According to ML-r²SCAN, a (001)-oriented surface of Sr3BaSi2O8 (No. 4) (from the bulk band edges) has an ionization potential of 4.3 eV.
At the ML-HSE06 level, a (001)-oriented surface of Ta3N5 (No. 63) (from the bulk band edges) shows an ionization potential of 5.7 eV.
According to ML-HSE06, the (0001) surface of SrNi(SO4)2 (R-3) (from the bulk band edges) has an ionization potential of 6.8 eV.
At the ML-HSE06 level, a (100)-oriented surface of MoSn2O5 (No. 14) (from the bulk band edges) shows an ionization potential of 6.2 eV.
According to ML-HSE06, a (10-11)-oriented surface of InTe (No. 160) (from the bulk band edges) has an ionization potential of 4.9 eV.
At the ML-r²SCAN level, a (20-1)-oriented surface of Cu2Sc2SiS5 (No. 12) (from the bulk band edges) shows an ionization potential of 5.0 eV.
According to ML-r2SCAN+rVV10, the (100) surface of Tb(NO3)(OH)2 (P21) (from the bulk band edges) (remark: 4f levels left out) has an ionization potential of 7.8 eV.
According to ML-HSE06, a (120)-oriented surface of Tb2RaS4 (No. 14) (from the bulk band edges) (remark: 4f levels left out) has an ionization potential of 5.5 eV.
At the ML-r²SCAN level, a (310)-oriented surface of Al2ScN3 (No. 36) (from the bulk band edges) shows an ionization potential of 5.0 eV.
According to ML-r2SCAN+rVV10, a (010)-oriented surface of AlSmBa2Se5 (No. 36) (from the bulk band edges) (remark: 4f levels left out) has an ionization potential of 6.2 eV.
At the ML-HSE06 level, a (11-20)-oriented surface of CaBaSiO4 (No. 143) (from the bulk band edges) shows an ionization potential of 6.1 eV.
According to ML-r2SCAN+rVV10, a (10-11)-oriented surface of Mg3Se2S (No. 167) (from the bulk band edges) has an ionization potential of 5.9 eV.
According to ML-r²SCAN, the (10-11) surface of YRu2O6 (P-31m) (from the bulk band edges) has an ionization potential of 5.8 eV.
According to ML-r²SCAN, a (010)-oriented surface of Hg2Ag2TeO6 (No. 12) (from the bulk band edges) has an ionization potential of 5.6 eV.
According to ML-HSE06, a (001)-oriented surface of C12H21NO3S (No. 4) (from the bulk band edges) has an ionization potential of 6.0 eV.
According to ML-r²SCAN, the (100) surface of Sr4CuO5 (P2/m) (from the bulk band edges) has an ionization potential of 3.1 eV.
At the ML-r²SCAN level, a (101)-oriented surface of Ga3YCaO7 (No. 35) (from the bulk band edges) shows an ionization potential of 7.0 eV.
According to ML-r2SCAN+rVV10, a (310)-oriented surface of SbS2 (No. 12) (from the bulk band edges) has an ionization potential of 5.4 eV.
According to ML-r2SCAN+rVV10, a (010)-oriented surface of ordered GeTe0.5Se0.5 (No. 26) (from the bulk band edges) has an ionization potential of 4.5 eV.
At the ML-r²SCAN level, a (100)-oriented surface of SrS3O10 (No. 14) (from the bulk band edges) shows an ionization potential of 9.1 eV.
According to ML-HSE06, the (10-10) surface of HoHSe (P-6m2) (from the bulk band edges) (remark: 4f levels left out) has an ionization potential of 5.5 eV.
According to ML-r²SCAN, a (010)-oriented surface of ZrBiSe4 (No. 2) (from the bulk band edges) has an ionization potential of 5.3 eV.
According to ML-HSE06, a (010)-oriented surface of V2Sr2O7 (No. 36) (from the bulk band edges) has an ionization potential of 7.8 eV.
According to ML-r²SCAN, a (10-11)-oriented surface of Ge2TeO (No. 188) (from the bulk band edges) has an ionization potential of 4.5 eV.
At the ML-r2SCAN+rVV10 level, a (010)-oriented surface of C18H28I4N4O10S2Zn (No. 2) (from the bulk band edges) shows an ionization potential of 5.7 eV.
According to ML-r2SCAN+U, a (010)-oriented surface of ZnNiGePtO6 (No. 65) (from the bulk band edges) has an ionization potential of 6.8 eV.
At the ML-HSE06 level, a (0001)-oriented surface of Mg3As2O8 (No. 166) (from the bulk band edges) shows an ionization potential of 7.0 eV.
At the ML-HSE06 level, a (211)-oriented surface of BaO (No. 221) (from the bulk band edges) shows an ionization potential of 3.6 eV.
According to ML-r2SCAN+rVV10, a (40-1)-oriented surface of SrP2O4 (No. 5) (from the bulk band edges) has an ionization potential of 6.1 eV.
At the ML-HSE06 level, a (100)-oriented surface of HgKF3 (No. 130) (from the bulk band edges) shows an ionization potential of 7.4 eV.
At the ML-HSE06 level, a (101)-oriented surface of GdCs2Te5 (No. 140) (from the bulk band edges) shows an ionization potential of 4.2 eV.
According to ML-HSE06, the (10-12) surface of La3BeAlSe7 (P63/m) (from the bulk band edges) has an ionization potential of 5.7 eV.